ML-r²SCAN+rVV10 with HSE06 band edges predicts that aluminum on the magnesium site in trigonal BaMg₂Bi₂ (space group P3̄m1) (remark: further charges may be stable) has a (+1/0) thermodynamic transition level above the valence band edge of 1.08 eV.

ML-DFT (r2SCAN) predicts that amorphous Ta80Sb20 oxide (remark: a learned potential made the glass) has a low-frequency dielectric constant of 17.9.

ML-HSE06 with spin–orbit coupling predicts that InAlP (81.25% In)/InAsP (87.5% P) on a (001) GaAs substrate (remark: this method failed a lab check) has a VBO (In₀.₈₁₂₅Al₀.₁₈₇₅P − InAs₀.₁₂₅P₀.₈₇₅) of -0.26 eV.

ML-DFT (r2SCAN) predicts that a (150) slab of orthorhombic HfTaWSb (space group Cmcm) has a surface energy γ of 1.81 J m⁻².